# Values estimated by a neural network for known or invented materials (not first-principles results)

amorphous SiO$_{2}$/HfO$_{2}$ with a dipole layer of Tm oxide (3.6×10¹⁴ cations/cm²)
functional: ML-r²SCAN
remark: a learned potential made the glass; this method failed a lab check; the HfO2 is largely crystalline
threshold shift: -0.24 V

SiO$_{2}$/HfO$_{2}$ (amorphous, oxide dipole layer with Gd/Y = 50/50)
functional: ML-r²SCAN
remark: a learned potential made the glass; this method failed a lab check; the HfO2 is largely crystalline
threshold shift: -0.43 V

SiO$_{2}$/HfO$_{2}$ (amorphous, oxide dipole layer with Ho/Eu = 75/25)
functional: ML-r²SCAN
remark: a learned potential made the glass; this method failed a lab check; the HfO2 is largely crystalline
threshold shift: -0.37 V

SiO$_{2}$/HfO$_{2}$ (amorphous, oxide dipole layer with Ho/B = 75/25)
functional: ML-r²SCAN
remark: a learned potential made the glass; this method failed a lab check; the HfO2 is largely crystalline
threshold shift: -0.28 V

amorphous SiO2/HfO2 with an oxide layer of 50% C and 50% V, at 10.9×10¹⁴ cations/cm²
functional: ML-r²SCAN
remark: a learned potential made the glass; this method failed a lab check; the HfO2 is largely crystalline
threshold shift: -0.36 V

a-SiO$_{2}$/a-HfO$_{2}$ interface with Hg–Rb oxide interlayer (cation ratio 50:50, total cation dose 3.6×10¹⁴ cm⁻²)
functional: ML-r²SCAN
remark: a learned potential made the glass; this method failed a lab check; the HfO2 is largely crystalline
threshold shift: -1.55 V

SiO$_{2}$/HfO$_{2}$ (amorphous, oxide dipole layer with Th/Rb = 75/25)
functional: ML-r²SCAN
remark: a learned potential made the glass; this method failed a lab check; the HfO2 is largely crystalline
threshold shift: -0.84 V

SiO$_{2}$/HfO$_{2}$ (amorphous, oxide dipole layer with Ho/Yb = 75/25)
functional: ML-r²SCAN
remark: a learned potential made the glass; this method failed a lab check; the HfO2 is largely crystalline
threshold shift: -0.34 V

amorphous SiO$_{2}$/HfO$_{2}$ gate stack with InO_x dipole layer
functional: ML-r²SCAN
remark: a learned potential made the glass; this method failed a lab check; the HfO2 is largely crystalline
threshold shift: -0.17 V

amorphous SiO2/HfO2 with an oxide layer of 50% Li and 50% Sc, at 10.9×10¹⁴ cations/cm²
functional: ML-r²SCAN
remark: a learned potential made the glass; this method failed a lab check; the HfO2 is largely crystalline
threshold shift: -0.59 V

SiO$_{2}$/HfO$_{2}$ (amorphous, oxide dipole layer with Cs/Sm = 75/25)
functional: ML-r²SCAN
remark: a learned potential made the glass; this method failed a lab check; the HfO2 is largely crystalline
threshold shift: -1.80 V

SiO$_{2}$/HfO$_{2}$ (amorphous, oxide dipole layer with Lu/Ac = 75/25)
functional: ML-r²SCAN
remark: a learned potential made the glass; this method failed a lab check; the HfO2 is largely crystalline
threshold shift: -0.33 V

SiO$_{2}$/HfO$_{2}$ (amorphous, oxide dipole layer with Al/Sr = 75/25)
functional: ML-r²SCAN
remark: a learned potential made the glass; this method failed a lab check; the HfO2 is largely crystalline
threshold shift: -0.29 V

amorphous SiO2/HfO2 with an oxide layer of 75% Na and 25% Mg
functional: ML-r²SCAN
remark: a learned potential made the glass; this method failed a lab check; the HfO2 is largely crystalline
threshold shift: -1.32 V

SiO$_{2}$/HfO$_{2}$ (amorphous, oxide dipole layer with Ti/Mg = 75/25)
functional: ML-r²SCAN
remark: a learned potential made the glass; this method failed a lab check; the HfO2 is largely crystalline
threshold shift: -0.13 V

SiO$_{2}$/HfO$_{2}$ (amorphous, oxide dipole layer with Ra/Dy = 75/25)
functional: ML-r²SCAN
remark: a learned potential made the glass; this method failed a lab check; the HfO2 is largely crystalline
threshold shift: -0.94 V

amorphous SiO2/HfO2 with an oxide layer of 75% Ba and 25% Tb
functional: ML-r²SCAN
remark: a learned potential made the glass; this method failed a lab check; the HfO2 is largely crystalline
threshold shift: -1.16 V

SiO$_{2}$/HfO$_{2}$ (amorphous, oxide dipole layer with Ba/Ca = 75/25)
functional: ML-r²SCAN
remark: a learned potential made the glass; this method failed a lab check; the HfO2 is largely crystalline
threshold shift: -1.28 V

SiO$_{2}$/HfO$_{2}$ (amorphous, oxide dipole layer with Sn/Ca = 75/25)
functional: ML-r²SCAN
remark: a learned potential made the glass; this method failed a lab check; the HfO2 is largely crystalline
threshold shift: -0.25 V

amorphous SiO2/HfO2 with an oxide layer of 75% Mo and 25% Ta
functional: ML-r²SCAN
remark: a learned potential made the glass; this method failed a lab check; the HfO2 is largely crystalline
threshold shift: -0.27 V

SiO$_{2}$/HfO$_{2}$ (amorphous, oxide dipole layer with Cs/Ce = 75/25)
functional: ML-r²SCAN
remark: a learned potential made the glass; this method failed a lab check; the HfO2 is largely crystalline
threshold shift: -1.64 V

a-SiO$_{2}$/a-HfO$_{2}$ interface with Li–Mg oxide interlayer (cation ratio 50:50, total cation dose 10.9×10¹⁴ cm⁻²)
functional: ML-r²SCAN
remark: a learned potential made the glass; this method failed a lab check; the HfO2 is largely crystalline
threshold shift: -0.66 V

amorphous SiO2/HfO2 with an oxide layer of 50% Ga and 50% V, at 10.9×10¹⁴ cations/cm²
functional: ML-r²SCAN
remark: a learned potential made the glass; this method failed a lab check; the HfO2 is largely crystalline
threshold shift: -0.02 V

SiO$_{2}$/HfO$_{2}$ (amorphous, oxide dipole layer with Dy/Te = 50/50)
functional: ML-r²SCAN
remark: a learned potential made the glass; this method failed a lab check; the HfO2 is largely crystalline
threshold shift: -0.48 V

SiO$_{2}$/HfO$_{2}$ (amorphous, oxide dipole layer with Mo/Dy = 75/25)
functional: ML-r²SCAN
remark: a learned potential made the glass; this method failed a lab check; the HfO2 is largely crystalline
threshold shift: -0.24 V

amorphous SiO2/HfO2 with an oxide layer of 50% Po and 50% Ho
functional: ML-r²SCAN
remark: a learned potential made the glass; this method failed a lab check; the HfO2 is largely crystalline
threshold shift: -0.73 V

amorphous SiO$_{2}$/HfO$_{2}$ with a dipole layer of Mo oxide (3.6×10¹⁴ cations/cm²)
functional: ML-r²SCAN
remark: a learned potential made the glass; this method failed a lab check; the HfO2 is largely crystalline
threshold shift: -0.25 V

SiO$_{2}$/HfO$_{2}$ (amorphous, oxide dipole layer with Nd/W = 50/50)
functional: ML-r²SCAN
remark: a learned potential made the glass; this method failed a lab check; the HfO2 is largely crystalline
threshold shift: -0.35 V

amorphous SiO2/HfO2 with an oxide layer of 75% P and 25% Rb
functional: ML-r²SCAN
remark: a learned potential made the glass; this method failed a lab check; the HfO2 is largely crystalline
threshold shift: -0.98 V

amorphous SiO2/HfO2 with an oxide layer of 75% B and 25% Pm
functional: ML-r²SCAN
remark: a learned potential made the glass; this method failed a lab check; the HfO2 is largely crystalline
threshold shift: -0.29 V

amorphous SiO2/HfO2 with an oxide layer of 75% Sc and 25% Ra
functional: ML-r²SCAN
remark: a learned potential made the glass; this method failed a lab check; the HfO2 is largely crystalline
threshold shift: -0.48 V

amorphous SiO2/HfO2 with an oxide layer of 75% Ce and 25% P
functional: ML-r²SCAN
remark: a learned potential made the glass; this method failed a lab check; the HfO2 is largely crystalline
threshold shift: -0.56 V